Output of a DFT surrogate for known or invented materials (not simulated directly)

crystal & symmetry & system & method & remark & result \\
\hline
BaMoRuP$_{2}$ & I-4m2 & - & ML-r2SCAN meta-GGA & - & Drude plasma energy ħΩ_p 3.06 eV \\
CaMg$_{2}$As$_{2}$ & P-3m1 & lithium substitutional on calcium, in the growth that favours it most & ML-r2SCAN with HSE06 band edges & further charges may be stable & energy of defect formation with the Fermi level at the gap centre 0.15 eV \\
ML MoTe$_{2}$/Cu$_{3}$Au(111) interface & - & - & ML-r2SCAN+rVV10 with HSE06 band edges & this method failed a lab check & n-type Schottky barrier height 0.54 eV \\
Ca12YLuTe8S8 & Fm-3m & - & ML-r2SCAN meta-GGA & - & resistivity ρ at 300 K 50 μΩ-cm \\